## Y$_{2}$Ni$_{3}$GeIrPt$_{3}$ (space group P$\bar{4}$3m, #215)
ML-r²SCAN results
degree of spin polarisation at the Fermi energy: -35 %

## a-Al$_{0.56}$Zn$_{0.44}$O$_{1.28}$
ML-r2SCAN with HSE06's shift results
remark: a learned potential made the glass; this method failed a lab check
index of refraction at 633 nm: 1.769

## AgInZrTe$_{4}$ (space group I$\bar{4}$, #82)
ML-r2SCAN+rVV10 and r2SCAN results
energy-harvesting figure of merit FOM_max: 0.35 GPa

## Nb$_{2}$CrRh$_{9}$ (space group P4/mmm, #123)
ML-r²SCAN results
stiffness coefficient c$_{13}$: 187 GPa